TiSnS4 in P-3m1, No. 164 (temperature: 300) was studied in ML-r²SCAN, where its mean lattice thermal conductivity with one isotope of each element at 300 K by the Boltzmann equation in r2SCAN equals 7.4 W/(m K). a hexagonal LaSeF (0001)/cubic HfO2 (110) junction was studied in ML-r2SCAN+rVV10 (remark: this method failed a lab check), where its work of separation equals 1.37 J/m². Within ML-r²SCAN, a-Si25.6Ba7Al6.2O49N12.3 (remark: a learned potential made the glass) is found to have a static dielectric constant of 7.7. CsIr2Ge9 in P6/mmm was studied in ML-BEEF-vdW, where its formation energy equals -0.14 eV per atom. Si5TeP4OsRh in P1, No. 1 was studied in ML-r²SCAN, where its static dielectric constant equals 19.1. Within ML-GGA-PBEsol, Mo2As5 in I4/mmm is found to have a bulk modulus of 143 GPa. a-Mg-Al-O (cation ratio Mg:Al = 51:49) was studied in ML-r²SCAN (remark: a learned potential made the glass), where its formation energy equals -2.97 eV/atom. Within ML-r2SCAN+rVV10, NaPaSe2 in R-3m, No. 166 is found to have a formation energy of -1.51 eV per atom. Within ML-r2SCAN with HSE06 band edges, N replacing O in orthorhombic HoRhO3 (remark: further charges may be stable; 4f levels left out) is found to have a transition level above valence band (+1/0) of 0.58 eV. A (001) slab of LaYPt6Rh4 in Fddd, No. 70 was studied in ML-r2SCAN+rVV10, where its work function equals 4.29 eV. SrCrP2O7 in P21/c, No. 14 was studied in ML-r2SCAN+U and PBEsol+U, where its electronic permittivity equals 2.94. Within ML-r2SCAN with HSE06 band edges, Si vacancy in Na2Ca6Si4O15 in P2/c (remark: further charges may be stable) is found to have a transition level above valence band (+1/0) of 1.68 eV.